A fitted model's guesses:

| crystal | space group | case | method | remark | result |
|---|---|---|---|---|---|
| Ba3In2WO9 | Immm | - | ML-r2SCANh | - | optical permittivity ε_opt 4.23 |
| amorphous Ga–Mg–Y–O–N (27.1 at.% Ga, 8.7 at.% Mg, 7.9 at.% Y, 46.8 at.% O and 9.6 at.% N) | - | - | ML-r2SCAN+rVV10 | a learned potential made the glass | per-atom formation energy -2.23 eV atom⁻¹ |
| SrHgCl3·H2O | Pna2_1 | - | ML-r2SCAN+rVV10 | - | effective mass of electrons 0.70 m0 |
| Pd2Pt5 | C2/c | (201) surface | ML-r2SCAN | - | workfunction 5.52 eV |
| Au4SeS5 | I4/m | - | ML-r2SCAN+rVV10 | - | formation energy per atom 0.05 eV atom⁻¹ |
| monolayer MoTe2 on Pt(111) | - | - | ML-r2SCAN+rVV10 with HSE06 band edges | this method failed a lab check | barrier height ΦBn 0.85 eV |
| Si3Co4 | Fd-3m | (311) surface | ML-r2SCAN | - | specific surface energy 2.04 J/m² |
| Na4Sc3InS8 | P2_1 | - | ML-HSE06 | - | predicted energy band gap 2.76 eV |